Task: estimate the ML model of a learned potential result for non-crystalline Al-Mg-Ti-O (cation ratio Al:Mg:Ti = 53:42:5).
Answer: density 2.92 g/cm³

Task: estimate the ML model of a learned potential result for non-crystalline Ge<sub>23.6</sub>Al<sub>16.4</sub>O<sub>36.6</sub>N<sub>23.4</sub>.
Answer: density 3.66 g/cm³

Task: estimate the ML model of a learned potential result for non-crystalline Sr-Si-Ti-O (cation ratio Sr:Si:Ti = 39:34:27).
Answer: density 3.73 g/cm³

Q: What does an ML model of a learned potential give for non-crystalline gallium-arsenic-tellurium (6 at.% Ga, 6 at.% As and 88 at.% Te)?
A: The density is 5.71 g/cm³.

Q: What does an ML model of a learned potential give for non-crystalline germanium-selenium (35 at.% Ge and 65 at.% Se)?
A: The density is 4.05 g/cm³.

Task: estimate the ML model of a learned potential result for amorphous Ge55Te31S14.
Answer: density 4.90 g/cm³

Q: What does an ML model of a learned potential give for amorphous Te90Al10 oxide?
A: The density is 4.58 g/cm³.

Task: estimate the ML model of a learned potential result for non-crystalline arsenic-antimony (46 at.% As and 54 at.% Sb).
Answer: density 5.60 g/cm³

Task: estimate the ML model of a learned potential result for amorphous S30Sb8Se62.
Answer: density 3.73 g/cm³

Q: What does an ML model of a learned potential give for non-crystalline Sc-doped SiO<sub>2</sub> (9 cation % Sc)?
A: The density is 2.26 g/cm³.

Task: estimate the ML model of a learned potential result for amorphous Sr50Y35Ta10Sc5 oxide.
Answer: density 4.87 g/cm³

Task: estimate the ML model of a learned potential result for non-crystalline Al-Ta-La-O (cation ratio Al:Ta:La = 47:31:22).
Answer: density 5.70 g/cm³

Task: estimate the ML model of a learned potential result for non-crystalline Si<sub>28</sub>La<sub>5.5</sub>Sc<sub>3.3</sub>O<sub>51.2</sub>N<sub>12</sub>.
Answer: density 3.23 g/cm³

Q: What does an ML model of a learned potential give for non-crystalline Ta-Ge-Ti-O (cation ratio Ta:Ge:Ti = 52:29:19)?
A: The density is 5.25 g/cm³.

Task: estimate the ML model of a learned potential result for non-crystalline Ge<sub>17.8</sub>Al<sub>17.4</sub>La<sub>3.5</sub>O<sub>50.3</sub>N<sub>11</sub>.
Answer: density 3.86 g/cm³

Task: estimate the ML model of a learned potential result for amorphous Al58Mg34Si8 oxide.
Answer: density 2.82 g/cm³